Properties predicted by machine learning for possibly hypothetical materials (not simulated directly)

calcium thorium tantalum oxide CaThTa2O8 (C2, monoclinic); ML-r²SCAN shifted to the HSE06 gap; Abbe number Vd 38.2
PbSeO4 (Pnma, orthorhombic); ML-r²SCAN shifted to the HSE06 gap + SOC; Abbe number Vd 28.8
C2H7AgN6O (P21/c); ML-r²SCAN+rVV10 shifted to the HSE06 gap; Abbe number Vd 30.6
cobalt gallium fluoride Co2GaF7 (P21212, orthorhombic); ML-r²SCAN+U shifted to the HSE06 gap; Abbe number Vd 73
rubidium silver terbium chloride Rb2AgTbCl6 (Fm-3m, cubic); ML-r²SCAN+rVV10 shifted to the HSE06 gap; Abbe number Vd 38.8
rubidium zinc plutonium telluride RbZnPuTe3 (Cmcm, orthorhombic); ML-r²SCAN+rVV10 shifted to the HSE06 gap; Abbe number Vd 8.9
rubidium zirconium selenide Rb4ZrSe4 (I-42m, tetragonal); ML-r²SCAN+rVV10 shifted to the HSE06 gap; Abbe number Vd 12.5
Cs2NaIBr2 (I4/mmm, tetragonal); ML-r²SCAN shifted to the HSE06 gap + SOC; Abbe number Vd 30.0
Cs2(HF)(BF4)F (Cm); ML-r²SCAN shifted to the HSE06 gap; Abbe number Vd 112
C4H3Br3N2 (C2/c, monoclinic); ML-r²SCAN+rVV10 shifted to the HSE06 gap; Abbe number Vd 25.4
NH4H2PS3 (P21/c, monoclinic); ML-r²SCAN+rVV10 shifted to the HSE06 gap; Abbe number Vd 19.7
C8H16Cl2O2Au (C2/c, monoclinic); ML-r²SCAN+rVV10 shifted to the HSE06 gap; Abbe number Vd 19.1
BaLaSi4N7 (P63mc, hexagonal); ML-r²SCAN shifted to the HSE06 gap; Abbe number Vd 29.9
C12H4Br4O2 (Cc, monoclinic); ML-r²SCAN+rVV10 shifted to the HSE06 gap; Abbe number Vd 15.0
Gd4Si3S12 (P21/c); ML-r²SCAN shifted to the HSE06 gap; Abbe number Vd 17.3
GeNb(VO4)3 (R3c, rhombohedral); ML-r²SCAN shifted to the HSE06 gap; Abbe number Vd 16.7
K2SiBr6 (P21/c); ML-r²SCAN+rVV10 shifted to the HSE06 gap; Abbe number Vd 26.4
CsAgCu2Cl4 (I222); ML-r²SCAN+rVV10 shifted to the HSE06 gap; Abbe number Vd 30.8
Sr2(PO4)I (P21/c, monoclinic); ML-r²SCAN shifted to the HSE06 gap + SOC; Abbe number Vd 39.3
Zn2Ge(SbO4)2 (P-1, triclinic); ML-r²SCAN+U shifted to the HSE06 gap; Abbe number Vd 19.8
Hg2NiTa2O8 (C2/c); ML-r²SCAN+U shifted to the HSE06 gap; Abbe number Vd 23.3
Cs3ZnCl5 (I4/mcm); ML-r²SCAN+U+rVV10 shifted to the HSE06 gap; Abbe number Vd 48.8
tantalum vanadium chloride Ta2VCl12 (P-1, triclinic); ML-r²SCAN+U+rVV10 shifted to the HSE06 gap; Abbe number Vd 12.2
Eu(FH3)(BH4)2 (Pnma); ML-r²SCAN shifted to the HSE06 gap; Abbe number Vd 29.1
Li8Be3ZnBr16 (P3m1); ML-r²SCAN shifted to the HSE06 gap; Abbe number Vd 37.4
Ba3SeO6 (R-3, rhombohedral); ML-r²SCAN shifted to the HSE06 gap; Abbe number Vd 41.5
potassium bismuth bromide K2BiBr5 (Pnma, orthorhombic); ML-r²SCAN+rVV10 shifted to the HSE06 gap; Abbe number Vd 15.0
TlUO3F (P21/m); ML-r²SCAN shifted to the HSE06 gap + SOC; Abbe number Vd 18.3
barium calcium cadmium telluride Ba3Ca12CdTe16 (P-6m2, hexagonal); ML-r²SCAN+rVV10 shifted to the HSE06 gap; Abbe number Vd 8.7
calcium platinum chloride CaPtCl6 (Fm-3m, cubic); ML-r²SCAN+U shifted to the HSE06 gap; Abbe number Vd 13.6
cesium lithium cerium bromide CsLiCeBr6 (P-31c, trigonal); ML-r²SCAN+rVV10 shifted to the HSE06 gap; Abbe number Vd 8.3
Ag3(CO3)Cl (R-3c, rhombohedral); ML-r²SCAN shifted to the HSE06 gap; Abbe number Vd 24.0